Surrogate-model predictions for real and hypothetical materials:

We ran ML-r²SCAN+U on the bismuth cobalt chromium oxide Bi₃CoCr₂O₁₂ (space group C2/c) and found that its electron effective mass is 5.1 mₑ. We ran ML-r²SCAN on amorphous SiO₂ with a largely disordered La₃Pt metal gate (remark: a learned potential made the glass; this method failed a lab check) and found that its effective work function of the metal on the dielectric is 3.03 eV.